According to ML-r2SCAN with HSE06 band edges, Pb on Bi's site in Bi12SiO20 (space group I23) (remark: further charges may be stable) has a (0/−) level relative to the valence band maximum of 0.8 eV.

At the ML-hybrid DFT (HSE06) level, a substitutional Li impurity at the Zn site (Li_Zn) in defect chalcopyrite zinc aluminum telluride (remark: further charges may be stable) shows a (0/−) level relative to the valence band maximum of 0.1 eV.

According to ML-hybrid DFT (HSE06), an O vacancy defect (Vac_O) in Gd9 Mo3 Nb1 O34 Ra9 (space group #43) (remark: further charges may be stable) has a (0/−) level relative to the valence band maximum of 3.4 eV.

At the ML-r2SCAN+rVV10 with HSE06 band edges level, a substitutional As impurity at the Se site (As_Se) in Gd1 Na1 Se2 (space group #166) (remark: further charges may be stable) shows a (0/−) level relative to the valence band maximum of 0.9 eV.

According to ML-hybrid DFT (HSE06), a substitutional Bi impurity at the Ge site (Bi_Ge) in Ge1 N4 Si1 Zn2 (space group #82) (remark: further charges may be stable) has a (0/−) level relative to the valence band maximum of 3.0 eV.

According to ML-r2SCAN with HSE06 band edges, hydrogen-site manganese in C$_{11}$H$_{15}$ClN$_2$O$_2$ (space group P2$_1$/m) (remark: further charges may be stable) has a (0/−) level relative to the valence band maximum of 3.5 eV.

At the ML-r2SCAN with HSE06 band edges level, a substitutional C impurity at the As site (C_As) in As1 Be1 P1 Si1 (space group #24) (remark: further charges may be stable) shows a (0/−) level relative to the valence band maximum of 0.1 eV.

At the ML-r2SCAN with HSE06 band edges level, a substitutional Mg impurity at the Al site (Mg_Al) in silver aluminate (space group #166) (remark: further charges may be stable) shows a (0/−) level relative to the valence band maximum of 0.2 eV.

According to ML-r2SCAN with HSE06 band edges, a substitutional Mg impurity at the Al site (Mg_Al) in Al1 O4 Rb1 Si1 (space group #33) (remark: further charges may be stable) has a (0/−) level relative to the valence band maximum of 2.2 eV.

According to ML-r2SCAN with HSE06 band edges, a substitutional Mg impurity at the Al site (Mg_Al) in Al2 Ni1 O8 Si2 (space group #2) (remark: further charges may be stable) has a (0/−) level relative to the valence band maximum of 1.6 eV.

According to ML-hybrid DFT (HSE06), Fe on Zr's site in ZnZrN2 (space group P3m1) (remark: further charges may be stable) has a (0/−) level relative to the valence band maximum of 0.3 eV.

According to ML-hybrid DFT (HSE06), Al on Sn's site in Ag2SnGeS4 (space group Pmn21) (remark: further charges may be stable) has a (0/−) level relative to the valence band maximum of 1.3 eV.

At the ML-hybrid DFT (HSE06) level, Ga vacancy in Ga2AlN3 (space group Imm2) (remark: further charges may be stable) shows a (0/−) level relative to the valence band maximum of 1.7 eV.

According to ML-r2SCAN+rVV10 with HSE06 band edges, S on the Ga site (S_Ga) in strontium thiogallate (space group #70) (remark: further charges may be stable) has a (0/−) level relative to the valence band maximum of 1.8 eV.

At the ML-r2SCAN+rVV10 with HSE06 band edges level, interstitial O (O_i) in Ga2 O11 Zr4 (space group #2) (remark: further charges may be stable) shows a (0/−) level relative to the valence band maximum of 2.1 eV.

At the ML-r2SCAN+rVV10 with HSE06 band edges level, interstitial P (P_i) in Cd1 Ho1 Li1 P2 (space group #164) (remark: further charges may be stable; 4f levels left out) shows a (0/−) level relative to the valence band maximum of 0.6 eV.

At the ML-hybrid DFT (HSE06) level, a substitutional Li impurity at the Zn site (Li_Zn) in S4 Se1 Zn5 (space group #119) (remark: further charges may be stable) shows a (0/−) level relative to the valence band maximum of 0.2 eV.

At the ML-hybrid DFT (HSE06) level, a substitutional Ge impurity at the B site (Ge_B) in silver orthoborate (space group #167) (remark: further charges may be stable) shows a (0/−) level relative to the valence band maximum of 1.6 eV.

According to ML-hybrid DFT (HSE06), Al on P's site in P (space group Cmce) (remark: further charges may be stable) has a (0/−) level relative to the valence band maximum of 0.2 eV.

According to ML-hybrid DFT (HSE06), a Ge vacancy defect (Vac_Ge) in Ge1 N2 (space group #55) (remark: further charges may be stable) has a (0/−) level relative to the valence band maximum of 1.2 eV.

At the ML-r2SCAN with HSE06 band edges level, Li on Ba's site in Ba3WN4 (space group Pmn21) (remark: further charges may be stable) shows a (0/−) level relative to the valence band maximum of 0.4 eV.

According to ML-hybrid DFT (HSE06), Zn on Al's site in CdAlSbTe (space group R3m) (remark: further charges may be stable) has a (0/−) level relative to the valence band maximum of 0.0 eV.

According to ML-r2SCAN with HSE06 band edges, a Cu vacancy defect (Vac_Cu) in Cu2 Ge1 Hg1 Te4 (space group #31) (remark: further charges may be stable) has a (0/−) level relative to the valence band maximum of 0.0 eV.

According to ML-DD-RSH-CAM, a substitutional Al impurity at the In site (Al_In) in Ca1 F5 In1 (space group #15) (remark: further charges may be stable) has a (0/−) level relative to the valence band maximum of 9.2 eV.

At the ML-DD-RSH-CAM level, a substitutional S impurity at the F site (S_F) in Bi3 Ca5 F1 (space group #140) (remark: further charges may be stable) shows a (0/−) level relative to the valence band maximum of 0.0 eV.

At the ML-hybrid DFT (HSE06) level, a substitutional Mg impurity at the Al site (Mg_Al) in Al1 Ga3 P4 (space group #121) (remark: further charges may be stable) shows a (0/−) level relative to the valence band maximum of 0.0 eV.

At the ML-r2SCAN+rVV10 with HSE06 band edges level, Se on Sc's site in Mg2Sc2Se5 (space group P-3m1) (remark: further charges may be stable) shows a (0/−) level relative to the valence band maximum of 0.9 eV.

At the ML-DD-RSH-CAM level, Ni on Zn's site in ZnBe2Se3 (space group Cc) (remark: further charges may be stable) shows a (0/−) level relative to the valence band maximum of 2.5 eV.

According to ML-r2SCAN+rVV10 with HSE06 band edges, a substitutional Mg impurity at the In site (Mg_In) in indium arsenide (space group #216) (remark: further charges may be stable) has a (0/−) level relative to the valence band maximum of 0.0 eV.

According to ML-hybrid DFT (HSE06), O on P's site in GaAlAsP (space group R3m) (remark: further charges may be stable) has a (0/−) level relative to the valence band maximum of 1.2 eV.

At the ML-hybrid DFT (HSE06) level, a Cu vacancy defect (Vac_Cu) in Al1 Cu2 In1 Te4 (space group #121) (remark: further charges may be stable) shows a (0/−) level relative to the valence band maximum of 0.0 eV.

At the ML-r2SCAN+rVV10 with HSE06 band edges level, a substitutional As impurity at the Te site (As_Te) in Al1 Cu1 Te4 Zn2 (space group #121) (remark: further charges may be stable) shows a (0/−) level relative to the valence band maximum of 0.2 eV.